Crystal & Theory & Remark & Electron barrier from the first layer into the second [eV] \\
\hline
Zn0.5625Cd0.0625Mg0.375S0.125Te0.875/InxAl1−xP (x = 0.8125) heterojunction, strained to InP (001) & ML-HSE06 + spin-orbit coupling & this method failed a lab check & -0.69 \\
Si1−xGex (x = 0.125)/Si1−xGex (x = 0.875) heterojunction, strained to Si0.25Ge0.75 (001) & ML-HSE06 + spin-orbit coupling & this method failed a lab check & 0.66 \\
GaAs/Hg0.1875Zn0.375Mg0.4375S heterojunction, strained to AlAs0.6875P0.3125 (001) & ML-HSE06 + spin-orbit coupling & this method failed a lab check & -0.18 \\
InP0.6875Sb0.3125/CdS on GaSb(110) & ML-HSE06 + spin-orbit coupling & this method failed a lab check & -0.09 \\
In0.0625Ga0.9375As/AlP on GaAs(001) & ML-HSE06 + spin-orbit coupling & this method failed a lab check & -0.25 \\
In0.0625Al0.125Ga0.8125N/AlN heterojunction, strained to ZnO (10−10) & ML-HSE06 + spin-orbit coupling & this method failed a lab check & 1.20 \\
Al0.375Ga0.625P0.6875Sb0.3125/Zn0.6875Mg0.3125S0.1875Se0.8125 heterojunction, strained to Ge (110) & ML-HSE06 + spin-orbit coupling & this method failed a lab check & -0.14 \\
Si/Si0.0625Ge0.9375 on Si0.4375Ge0.5625(001) & ML-HSE06 + spin-orbit coupling & this method failed a lab check & 0.69 \\